Machine-learning estimates, not calculations

surrogate r2SCAN+rVV10 predicts that the interface between Al(111) and N-terminated tungsten carbide-structured TaN(0001) (remark: this method has passed no lab check, and failed one on pairs that react) has a work of interfacial separation per unit area of 4.31 J/m².
surrogate r2SCAN+rVV10 predicts that cubic Pt(110) on an orthorhombic InGaN2(100) [wurtzite (11-20)] substrate (remark: this method failed a lab check: work of separation) has an interface separation energy of 2.8 J/m².
surrogate r2SCAN+rVV10 gives P63/mmc Er(0001) on I4/mmm La2BiO2(103) an interface separation energy of 2 J/m².
surrogate r2SCAN+rVV10 gives hexagonal TaS2(0001) on a hexagonal Y5Ge3(0001) substrate an interface separation energy of 2.43 J/m².